Ca12Zr3Ti8SiN24 (space group Pc) / ML-r2SCAN / longitudinal sound speed: 8.0 km/s
VGa7Fe4Sn3Rh (space group P21/c) / ML-r2SCAN / isochoric specific heat at 298 K: 0.31 J/(g K)